These calculated values have been blurred a little, so none is exact.

For the hole barrier from the first layer into the second of the LaScO₃–BaTiₓGe₁₋ₓO₃ (x = 0.25) heterointerface, coherently strained to (001)-oriented BaTi₀.₂₅Ge₀.₇₅O₃, approximate dielectric-dependent hybrid+SOC yields 0.12 eV.
Approximate DFT-r2SCAN | Ge on (001)-oriented Si₀.₂₅Ge₀.₇₅ with Tl occupying Ge or Si lattice sites at the interface (1.59×10¹⁴ cm⁻²) (remark: the alloy is an ordered stand-in) | segregation energy (from the interior of Ge) | about 0.03 eV
For the vacancy-beryllium pair (v_{Ga}–Be_{Ga}) in GaN (gallium nitride) (remark: Be_Ga–v_Ga can rearrange into a lower defect), the approximate DFT-HSE06 transition level below conduction band (-1/-2) is about 1.05 eV.
With exchange and correlation described by approximate r2SCAN+rVV10 with HSE06 band edges, the hole barrier from the lower sheet into the upper for a bilayer with PbBi₂Te₄ on top of PtSTe (remark: unreliable, as it has next to no gap; this method failed a lab check: barrier for holes) is about 0.35 eV.
When the GeO₂(110) (P4₂/mnm)/InAs(110) (F-43m) heterojunction is treated with approximate r2SCAN+rVV10 with HSE06 band edges, the conduction offset (film less substrate) is 0.50 eV.
In the case of tin substituted for germanium or silicon at the interface of Si₀.₅Ge₀.₅ grown on Si(110) (1.19×10¹⁴ cm⁻²) (remark: the alloy is an ordered stand-in), the partition energy (inside Si0.5Ge0.5 less inside Si) from approximate DFT-r2SCAN is 0.02 eV.
Using approximate DFT-r2SCAN, we find that the segregation energy at the deepest site for the Cr impurity in W at T = 500 K is -0.8 eV.
Within the approximate r2SCAN+rVV10 with HSE06 band edges approximation, the valence offset (film less substrate) for the BN(110) (F-43m)/ThSe₂(100) (Pnma) heterojunction takes the value about -1.0 eV.
The segregation energy per defect that approximate r2SCAN (Ansatz, relaxing) assigns to a Σ17(410) grain boundary in Cu with O in hole 1 and O in hole 2 is about -0.88 eV.
If approximate HSE06+SOC is used for a-Ti₀.₅₀Si₀.₅₀/Si contact sample #4 with Si-site C in the film (site #1, neighbors 1 × Ti, 3 × Si), the resulting shift of the electron barrier is about 0.0 eV.
The approximate r2SCAN+rVV10 value of the unrelaxed work of separation for a Pt(110) contact to PtTe₂ monolayer is about 1.81 J/m².
For reference, the approximate r2SCAN+rVV10 with HSE06 band edges hole barrier from the lower sheet into the upper for a bilayer with HfS₂ on top of BiClTe (remark: this method failed a lab check: barrier for holes) is 0.70 eV.
